Estimates for ideal, clean interfaces

a dimolybdenum boride (211)/Nb5Te4(110) stack was studied in ML-r2SCAN+rVV10, where its work of separation per unit area equals 2.14 J/m2.

C2/c Cu6Sn5(110) on P63/mmc MoS2(0001) was studied in ML-r2SCAN+rVV10 (remark: this method failed a lab check: work of separation), where its work of separation per unit area equals 0.6 J/m2.